Rough figures, taken from calculations and perturbed at random

compound & space group & case & method & remark & result \\
\hline
monoclinic HfO2 & - & Mg on Hf's site next to interstitial Cu & approximate HSE06 & - & binding energy (positive if they attract) (between neutral defects) 7.21 eV \\
HfZrO4 & Pc & Al-on-Zr substitution with substitutional Y on the Zr site as its nearest neighbour, an ordered alloy & approximate HSE06 & - & ε(0/-2) − E_V 1.72 eV \\
4H-SiC & - & Ga substituting for Si paired with the H interstitial at nearest-neighbour distance & approximate HSE06 & - & association energy for Ga_Si(-1) + H_i(+1) → Ga_Si–H_i(0) 1.49 eV \\
hexagonal GaN & - & Fe_Ga-V_Ga complex & approximate HSE06 & - & transition level above valence band (-1/-2) 1.46 eV \\
baddeleyite (ZrO2) & - & Al substituting for Zr next to Sc in place of one Zr atom & approximate HSE06 & - & binding energy (positive if they attract) (Fermi level at mid-gap) 0.08 eV \\
InGaZnO4 & P2/m & W substituting for In adjacent to Mg occupying one Zn site, an ordered alloy & approximate HSE06 & - & pair binding energy (Mg_Zn(0) + W_In(+2) → Mg_Zn–W_In(+2)) -0.06 eV \\
alpha-quartz SiO2 & P3221 & empty O lattice site and N substituting for O side by side & approximate HSE06 & N_O–v_O(+1) has rearranged away from the named sites; N_O–v_O(0) has rearranged away from the named sites & +1/0 level, VBM-referenced 4.34 eV \\
β-Ga2O3 & C2/m & C on O's site next to Zn on Ga's site & approximate HSE06 & the host may rearrange around C_O–Zn_Ga(+5); C_O–Zn_Ga(+5) may not be converged & E(+5/+3) − E_VBM 1.4 eV \\